* Nb (space group Im-3m, No. 229), manganese dissolved at low concentration: ML-DFT (r2SCAN) heat of solution from its element 0.19 eV
* Co₂Al₄O₉ (space group C2/m, No. 12), 300 K: ML-r2SCAN+rVV10 isotopically pure lattice thermal conductivity 46 W/(m K)
* Eu₄As₂S₉ (space group P1, No. 1): ML-r2SCANh static dielectric constant 12.1
* URu₂Si₂ (space group I4/mmm, No. 139): ML-DFT (r2SCAN) estimated band gap 0.00 eV
* amorphous Zr74Hf15Si11 oxide: ML-r2SCAN+rVV10 (remark: a learned potential made the glass) Young's modulus 133 GPa
* La₀.₅Y₀.₅Al₀.₇₅Sc₀.₂₅O₃–PbZrO₃ heterointerface, pseudomorphic on SrTiO₃(001): an ML model of a dielectric-dependent hybrid + spin-orbit coupling (remark: this method failed a lab check) electron barrier from the first layer into the second -2.63 eV
* CH₃O₄TiZn (space group R-3, No. 148): ML-r2SCAN+rVV10 formation energy -1.59 eV/atom
* Sr₃(BO₃)₂ (space group C2/m, No. 12): ML-DFT (r2SCAN) bulk modulus 80 GPa
* Ge channel with a Zr₀.₆Y₀.₄O₁.₈ dielectric: ML-r2SCAN with hybrid band edges (remark: a learned potential made the glass; this method failed a lab check) electron barrier 2.39 eV
* Na₂SI₆ (space group P2₁/c, No. 14), (001) surface plane: ML-r2SCAN+rVV10 surface energy 0.17 J/m2
* Mg2Sn2As3P (space group C2), Mn on Mg's site, in the growth that favours it most: ML-r2SCAN with HSE06 band edges (remark: further charges may be stable) formation energy with Fermi level in mid gap 0.26 eV
* Mg₃B₈N₈O (space group R-3m, No. 166), S_N: ML-hybrid DFT (HSE06) (remark: further charges may be stable) transition level above valence band (+1/0) 3.23 eV
* PbCrSe₄ (space group Pnna, No. 52), (010) surface plane: ML-DFT (r2SCAN) surface energy 0.19 J/m2
* LaCu₂In₂ (space group C2/m, No. 12), (40-1) surface plane: ML-DFT-PBEsol work function 3.78 eV
* SiGe (001) with a PdAs₂ overlayer: ML-r2SCAN with HSE06 band edges (remark: this method failed a lab check) electron barrier 0.77 eV
* CoSn on amorphous HfO2 with 4.5 O/nm² between them: ML-DFT (r2SCAN) (remark: a learned potential made the glass) unrelaxed work of separation 1.93 J/m²
* Si channel with a BN₀.₂₇O₁.₀₉ dielectric: ML-r2SCAN with hybrid band edges (remark: a learned potential made the glass; this method failed a lab check) electron barrier 3.54 eV
* Mg3SrSn2O6 (space group P-3m1): ML-HSE06 with spin-orbit coupling where it matters, over all directions mean electron effective mass 0.53 m_e
* Ti₃N₂ (space group Pnma, No. 62), Ti/N site exchange, charge: 0: ML-DFT (r2SCAN) energy to exchange two nearby atoms 9.60 eV
* C12H13N3S (space group P-1), (001) surface: ML-r2SCAN+rVV10 surface energy 0.11 J/m2
* CoSi (110) [P2₁3] on top of Y₂GeO₅ (20-1) [C2/c]: ML-r2SCAN+rVV10 (remark: this method failed a lab check) work of separation 1.21 J/m²
* interface between crystalline HfWN₂ and HfO₂, interfacial oxygen 2 nm⁻²: ML-DFT (r2SCAN) (remark: a learned potential made the glass; this method failed a lab check) effective work function 4.05 eV
* GaN channel with a Ga₀.₆Sr₀.₄O₀.₇₉N₀.₃₄ dielectric: ML-r2SCAN with hybrid band edges (remark: a learned potential made the glass; this method failed a lab check) electron barrier 0.64 eV
* β-Al₀.₅In₀.₂₅Ga₁.₂₅O₃–β-AlGa₀.₅In₀.₅O₃ heterointerface, pseudomorphic on β-Ga₂O₃(−201): an ML model of a dielectric-dependent hybrid + spin-orbit coupling (remark: this method failed a lab check) electron barrier from the first layer into the second 0.03 eV
* BaCdBe(SO₄)F₄ (space group Amm2, No. 38), (010) surface plane: ML-DFT (r2SCAN) surface energy 0.44 J/m2
* Ag₂Cd₂AlV₃O₁₂ (space group Cc, No. 9): ML-DFT (r2SCAN) formation energy -2.08 eV/atom
* FeTiN₂ (space group P4/nmm, No. 129): ML-DFT (r2SCAN) phonon-limited resistivity at 300 K 45.3 μΩ cm
* Ni₂RhZn₈ (space group C2/m, No. 12): ML-DFT (r2SCAN) plasma frequency 5.43 eV
* LaCuGe₂ (space group P4/nmm, No. 129), (102) surface plane: ML-RPBE adsorption energy of OOH by RPBE 2.11 eV
* c-BN (001) with a Ta₃Sb overlayer: ML-DFT (r2SCAN) interface energy 3.68 J/m²
* amorphous Sb16Se84: ML-r2SCAN+rVV10 (remark: a learned potential made the glass) Young's modulus 14.6 GPa
* K₃BAs₂ (space group P-1, No. 2), B_As: ML-DD-RSH-CAM (remark: further charges may be stable) transition level above valence band (0/-1) 1.86 eV